Surrogate-model predictions

compound, theory, remark, result
Rh (001) on top of PtCoO₂ (11−20) (delafossite type), surrogate r2SCAN+rVV10, "this method has passed no lab check, and failed one on pairs that react", reversible work per unit area to separate the interface into two free surfaces 2.99 J m⁻²
W (110) [Im-3m]/tetragonal PtS (101) interface, surrogate r2SCAN+rVV10, this method failed a lab check: work of separation, work per unit area to separate the interface into two free surfaces 3.18 J m⁻²
hexagonal Ti₅Si₃ (10-10)/orthorhombic DyCl₃ (021) interface, surrogate r2SCAN+rVV10, this method failed a lab check: work of separation, work per unit area to separate the interface into two free surfaces 1.33 J m⁻²
tetragonal Mo₂B (101)/orthorhombic V₂MoO₈ (010) interface, surrogate r2SCAN+rVV10, this method failed a lab check: work of separation, work per unit area to separate the interface into two free surfaces 3.33 J m⁻²